At the ML-r²SCAN+rVV10 level, monolayer WSe2 on 1T-TaS2 shows an unrelaxed work of separation W_sep of 0.33 J/m2. According to ML-r²SCAN+rVV10, the TaSe2/1L WSi2N4 contact has an unrelaxed work of separation W_sep of 0.31 J/m2. According to ML-r²SCAN+rVV10, the TiS2/1L WSSe (Se side down) contact has an unrelaxed work of separation W_sep of 0.30 J/m2. According to ML-r²SCAN+rVV10, the In(101)/1L Bi2Te3 contact has an unrelaxed work of separation W_sep of 0.46 J/m2. According to ML-r²SCAN+rVV10, monolayer PtTe2 on NbC(100) has an unrelaxed work of separation W_sep of 0.88 J/m2. According to ML-r²SCAN+rVV10, the AuIn2(111)/1L BiOBr contact has an unrelaxed work of separation W_sep of 0.28 J/m2. At the ML-r²SCAN+rVV10 level, the RhTe2/1L MoSSe (Se side down) contact shows an unrelaxed work of separation W_sep of 0.32 J/m2. According to ML-r²SCAN+rVV10, the Ga(010)/1L arsenene contact has an unrelaxed work of separation W_sep of 0.92 J/m2. According to ML-r²SCAN+rVV10, monolayer SnSe2 on Nb2CS2 has an unrelaxed work of separation W_sep of 0.26 J/m2. According to ML-r²SCAN+rVV10, the HfTe2/1L MoSSe (S side down) contact has an unrelaxed work of separation W_sep of 0.26 J/m2. According to ML-r²SCAN+rVV10, monolayer HfSe2 on Ni(111) has an unrelaxed work of separation W_sep of 1.13 J/m2. At the ML-r²SCAN+rVV10 level, the NiTe2/1L SnSe2 contact shows an unrelaxed work of separation W_sep of 0.32 J/m2.